Estimated by a model fitted to DFT

When Lu on Hf's site next to Mo on Hf's site in monoclinic HfO2 (space group P21/c) is calculated with ML-predicted DFT-HSE06, the binding energy E$_b$ (positive = bound) for (Lu$_\text{Hf}$-Mo$_\text{Hf}$)$^{1+}$ formed from Lu$_\text{Hf}^{1-}$ + Mo$_\text{Hf}^{2+}$ is 0.55 eV.
When the W$_\text{In}$-Mn$_\text{In}$ associate in bixbyite indium(III) oxide (space group No. 206) is calculated with ML-DFT-HSE06, the binding energy E$_b$ (positive = bound) for (Mn$_\text{In}$-W$_\text{In}$)$^{4+}$ formed from Mn$_\text{In}^{1+}$ + W$_\text{In}^{3+}$ is -0.75 eV.